Estimated by a model fitted to DFT

monoclinic ordered Hf0.5Zr0.5O2 [Pc], In–Mn complex (In_Hf–Mn_Hf), alloy in an ordered configuration | ML-estimated hybrid DFT (HSE06) (remark: shallow levels aren't counted) | (0/+) charge transition level above the VBM 0.79 eV
α-quartz silica, Mg–Se complex (Mg_Si–Se_O) | ML-hybrid DFT (HSE06) (remark: shallow levels aren't counted) | (2−/−) charge transition level above the VBM 4.74 eV
orthorhombic HfO2 (hafnia) [Pca2_1], Sn–Ti complex (Sn_Hf–Ti_Hf) | surrogate hybrid DFT (HSE06) (remark: shallow levels aren't counted) | (3−/−) charge transition level above the VBM 4.73 eV
diamond cubic Si [Fd-3m], Zn on Si's site next to interstitial Fe | surrogate hybrid DFT (HSE06) (remark: shallow levels aren't counted) | (0/+) charge transition level above the VBM 0.15 eV